Estimated by a model fitted to DFT

Task: estimate the ML-HSE06 result for the nearest-neighbour pair of the Ba_Zr substitutional defect and substitutional S on the O site in monoclinic ZrO2 (remark: shallow levels aren't counted).
Answer: ε(+4/+2) − E_V 1.66 eV

Q: What does surrogate HSE06 give for the Sc_Ga-N_i pair in wurtzite GaN?
A: The reaction energy gain for Sc_Ga(0) + N_i(-1) → Sc_Ga–N_i(-1) is 0.68 eV.

Q: What does ML-HSE06 give for the Mo-on-Hf substitution immediately neighbouring B occupying one Hf site in HfO2 (Pca21)?
A: The binding energy (positive if they attract) (B_Hf(-1) + Mo_Hf(+1) → B_Hf–Mo_Hf(0)) is 0.66 eV.

Q: What does ML-HSE06 give for the S_C-N_i complex in beta-SiC?
A: The complex binding energy for total charge +1 is 1.04 eV.

Task: estimate the ML-predicted HSE06 result for interstitial Ru atoms [+4] in zinc-blende GaSb.
Answer: activation energy for migration 1.54 eV

Q: What does ML-HSE06 give for the 1NN complex of Sn substituting for Al with a single Li atom replacing Al in α-Al2O3?
A: The binding energy (positive if they attract) (Li_Al(-2) + Sn_Al(+1) → Li_Al–Sn_Al(-1)) is 1.2 eV.

Q: What does estimated HSE06 give for the H_i defect next to a single C atom replacing Be in wurtzite BeO (remark: shallow levels aren't counted)?
A: The +3/+1 ionization level above the VBM is 2.64 eV.

Q: What does surrogate HSE06 give for a complex of As at a N site and a Mo atom occupying an Al site in wurtzite AlN (remark: shallow levels aren't counted)?
A: The (0/-1) level measured from the valence band maximum is 4.55 eV.

Q: What does ML-HSE06 give for the 1NN complex of a single Si vacancy with a single Re atom replacing Si in alpha-quartz SiO2 (P3221)?
A: The binding energy of the neutral pair is 4.31 eV.

Task: estimate the estimated HSE06 result for a Cu_i interstitial next to interstitial oxygen in 2H-MoS2 (P63/mmc).
Answer: binding energy (positive if they attract) (Cu_i(+1) + O_i(0) → Cu_i–O_i(+1)) 0.17 eV

Task: estimate the ML-predicted HSE06 result for the nearest-neighbour pair of an interstitial Cr atom and the In-on-Ge substitution in diamond-cubic Ge (Fd-3m) (remark: shallow levels aren't counted).
Answer: +1/0 ionization level above the VBM 0.41 eV

Q: What does estimated HSE06 give for Ta on Ga's site next to Ta on Ga's site in zinc-blende GaAs (F-43m) (remark: shallow levels aren't counted)?
A: The ε(+1/0) − E_V is 0.94 eV.

Q: What does ML-HSE06 give for Ca on Ga's site next to Si on Ga's site in monoclinic Ga2O3?
A: The binding energy in the neutral charge state is 3.98 eV.

Task: estimate the ML-estimated HSE06 result for S occupying one Se site and a vacancy on the W sublattice side by side in bulk 2H-WSe2.
Answer: complex binding energy with E_F at mid-gap 0.35 eV

Task: estimate the ML-r2SCAN result for the As_O-V_O pair in charge state -1 in zircon, ZrSiO4.
Answer: hopping barrier for long-range diffusion 3.92 eV

Task: estimate the surrogate HSE06 result for the Sn_Si substitutional defect next to the Ca_Si substitutional defect in diamond cubic Si (Fd-3m) (remark: shallow levels aren't counted).
Answer: thermodynamic +1/0 level above the valence band 0.21 eV

Task: estimate the surrogate HSE06 result for N on B's site next to interstitial Ni in bulk hexagonal BN (remark: shallow levels aren't counted).
Answer: -1/-2 level, VBM-referenced 5.35 eV

Q: What does ML-r2SCAN give for Ta migration by the interstitial mechanism in ZnS (F-43m) (zinc-blende, charge +5)?
A: The migration barrier is 2.16 eV.

Q: What does surrogate HSE06 give for the 1NN complex of La on the W sublattice with Al substituting for W in bulk 2H-WS2 (remark: shallow levels aren't counted)?
A: The (0/-1) level measured from the valence band maximum is 0.28 eV.

Task: estimate the estimated HSE06 result for the Mg_Ti-Cl_i complex in anatase (TiO2).
Answer: binding energy for Mg_Ti(-2) + Cl_i(0) → Mg_Ti–Cl_i(-2) 0.45 eV

Q: What does estimated r2SCAN give for Pd_i [0] in Y3Al5O12 (garnet)?
A: The diffusion barrier is 0.49 eV.

Q: What does surrogate HSE06 give for a single Ag atom replacing C paired with In at a site normally held by C at nearest-neighbour distance in C (Fd-3m)?
A: The pair binding energy for a Fermi level at mid-gap is 3.6 eV.

Task: estimate the ML-predicted HSE06 result for the 1NN complex of O on the P sublattice with Mg on the Ga sublattice in zinc-blende GaP (remark: shallow levels aren't counted).
Answer: (0/-1) level measured from the valence band maximum 1.83 eV

Task: estimate the surrogate HSE06 result for Ga on the P site next to a P atom occupying an In site in zinc-blende InP.
Answer: binding energy for Ga_P(0) + P_In(+2) → Ga_P–P_In(+2) 1.26 eV

Task: estimate the ML-HSE06 result for the B_Si substitutional defect in the first coordination shell of an interstitial Fe atom in β-Si3N4 (remark: shallow levels aren't counted).
Answer: +1/0 ionization level above the VBM 1.51 eV

Q: What does ML-estimated HSE06 give for substitutional hafnium on the zinc sublattice next to niobium at a gallium site in crystalline InGaZnO4, with Ga and Zn ordered in rows?
A: The binding energy evaluated at the conduction band's bottom is -0.68 eV.

Task: estimate the surrogate HSE06 result for Zr substituting for La beside P on the La site in hexagonal La2O3 (P-3m1).
Answer: binding energy (positive if they attract) (Fermi level at mid-gap) 0.44 eV

Task: estimate the ML-estimated HSE06 result for one Fe atom in place of a host Zr atom in the first coordination shell of the Ta_Zr substitutional defect in Hf0.5Zr0.5O2 in hafnia's polar orthorhombic form, with Hf and Zr in alternate (001) planes (remark: shallow levels aren't counted).
Answer: ε(-3/-4) above the valence band maximum 5.42 eV

Task: estimate the ML-predicted r2SCAN result for mobile interstitial Al in charge state -1 in SiGe, ordered as zinc blende (the real alloy is random).
Answer: long-range migration barrier 0.99 eV

Q: What does ML-predicted r2SCAN give for the -2 state of the Fe_Sc–V_Sc complex in Sc2O3 (Ia-3) (bixbyite)?
A: The hopping barrier for long-range diffusion is 2.34 eV.

Task: estimate the ML-predicted HSE06 result for substitutional Fe on the Y sublattice diffusing with a Y vacancy, q = -3 in YOF (rhombohedral).
Answer: migration energy 2.97 eV

Task: estimate the ML-HSE06 result for interstitial As diffusion in MgO (Fm-3m) (rock-salt, charge +1).
Answer: kinetic barrier to long-range diffusion 0.88 eV